Task: estimate the ML-r2SCAN meta-GGA result for Si2Ag6Sb2Te3S8 in Immm (remark: without LO-TO splitting).
Answer: highest zone-center phonon 542 cm-1